Estimates, from a fitted model

ML-estimated band gap [eV]
BiOBr0.37I0.63 1.83
KI2.91Br0.09 1.67
YTi2AgS6 0.73
Cd2ZnMg2O5 3.45
Gd2RbCuP4 0.73
Na0.8K0.2F 10.67
Zn3YAs3 0.58
Ba2CN2B0.4Br1.6 [C2/m, No. 12] 4.35
Co2Cr2Zn4MgO13 1.70
CuPrEuSe3 1.68
CsSr1.96Ca0.04P5O15 7.63
Cs2Ti0.3Sn0.7I6 [Fm-3m, No. 225] 1.03
FeAg3Cl5 2.78
LuMn0.94Na0.06O3 1.28
Zn0.06Cd0.94Te 1.54
ZnHg2.25Cd0.75S2Cl4 2.63